- CdAlSbTe (space group Pca2<sub>1</sub>), Ca at the Sb position: an ML model of the study of a defect (r2SCAN+rVV10, against HSE06's band edges) (remark: further charges may be stable) mid-gap defect formation energy in the most favourable chemical-potential limit 2.34 eV
- amorphous Si79Hf18Ge3 oxide: ML-r2SCAN+rVV10 (remark: a learned potential made the glass) modulus of elasticity in tension 68 GPa
- amorphous Si<sub>0.74</sub>Ta<sub>0.21</sub>Sc<sub>0.05</sub>O<sub>2.08</sub>: ML-r²SCAN (remark: a learned potential made the glass) form. energy -2.96 eV per atom
- Hf<sub>2</sub>(CN<sub>2</sub>)N<sub>2</sub> (space group P-3m1), Nb at the Hf position: ML-DD-RSH-CAM (remark: further charges may be stable) (0/1−) charge transition level above the VBM 3.30 eV
- Nb<sub>3</sub>W deposited on a-HfO<sub>2</sub>: ML-r²SCAN (remark: a learned potential made the glass) work of adhesion W<sub>ad</sub> for rigid separation 3.12 J/m^2
- Ca<sub>4</sub>La<sub>2</sub>Ge<sub>9</sub>Ir<sub>8</sub>Pt<sub>4</sub> (space group I-4m2): ML-r²SCAN bulk modulus B<sub>0</sub> 141 GPa
- Y<sub>4</sub>PtAg<sub>3</sub> (space group P4/mmm), (101) facet: ML-r²SCAN DFT-r2SCAN adsorption energy of atomic fluorine -3.08 eV
- Cd2In9Sb8AsSe3 (space group Cm): ML-HSE estimated energy gap 0.45 eV